Task: estimate the ML-r2SCAN+rVV10 with HSE06 band edges result for rhombohedral NaInSe2 (11-20) contacted by bcc K (100) (remark: this method failed a lab check).
Answer: electron barrier -0.2 eV